Neither calculated nor measured, every value below is a machine-learned model's estimate of what the named method would find. Some random noise has been added.

At the ML-HSE06 level, the binding energy (drop in energy from two distant neutral defects to one neutral pair) for an interstitial Mo atom paired with Mn occupying one Ga site at nearest-neighbour distance in wurtzite GaN is 2.2 eV.
We consider Si containing an interstitial Ni atom attached to a single GeV defect, for which the ML-HSE06 interstitial detachment energy (cost of moving the added interstitial far from the cluster, all species neutral) is 3.83 eV.
The ML-r2SCAN+rVV10 value of the work of separation (relaxed separated slabs minus the joined interface, per unit area, with the impurity on its preferred side) for α-MoB-type MoB(112) coated with RuAl(110), with O at an areal density of 2.6 nm^-2 at the boundary (remark: this method has passed no lab check, and failed one on pairs that react) is 3.95 J/m².
The dopant segregation energy for substitutional Mg at the boundary between SiGe(110) and a film of Lu (hcp) (remark: an idealized interface), according to ML-r2SCAN, is -1.8 eV.
For the work of separation (relaxed separated slabs minus the joined interface, per unit area, with the impurity on its preferred side) for Ga(010) in contact with 4H-type SiC(11-20) across an interface containing N at a coverage of 3/4 ML (remark: not checked against measurements), the ML-r2SCAN value is 2.58 J/m².
Within the ML-HSE06 approximation, the neutral binding energy (referenced to the two isolated neutral defects, positive if pairing is favoured) for Pd substituting for Si adjacent to a single In atom replacing Ge in SiGe, ordered as zinc blende (the real alloy is random) takes the value 0.8 eV.
Estimated defect-pair binding energy for Mg at a site normally held by Te immediately neighbouring a single N adatom in monolayer MoTe2 (remark: all defects neutral) (ML-HSE06): 2.8 eV.
Applied to the N_F substitutional defect directly beside N at a site normally held by F in CaF2, ML-HSE06 gives the pair dissociation energy (energy needed to split the neutral pair into isolated neutral defects) as 6.6 eV.
Going by ML-r2SCAN, the dopant segregation energy (best interface site relative to the semiconductor interior, negative if the interface is preferred) for a single As atom replacing Si located at the SiGe(001)/Ca (fcc) boundary (remark: an idealized interface) should be -0.2 eV.
Evaluating the neutral complex binding energy for W at an interstitial site and the B interstitial on neighbouring sites in germanium with ML-HSE06 gives about 1.8 eV.
Method: ML-HSE06; property: pair binding energy (neutral charge states, negative if unbound); structure: the nearest-neighbour configuration of an interstitial O atom and Si substituting for Ge in germanium; value: 0.56 eV.
System: a vacancy whose nearest neighbours include three Mg and one Al in silicon (remark: all defects neutral); functional: ML-HSE06; total cluster binding energy: 5.66 eV.
[ML-HSE06] The binding energy for the nearest-neighbour pair of one P atom in place of a host Al atom and one Ta atom in an interstitial position in θ-Al2O3 (remark: all defects neutral) is 4.9 eV.
The ML-r2SCAN+rVV10 separation energy per unit area (after relaxation, impurity kept on the side that minimizes the energy) for an interface holding H at 6.3 atoms per nm² between Cu(111) and MoSi-ended Mo3Si(001) (A15 structure) (remark: this method has passed no lab check, and failed one on pairs that react) is 2.6 J/m².
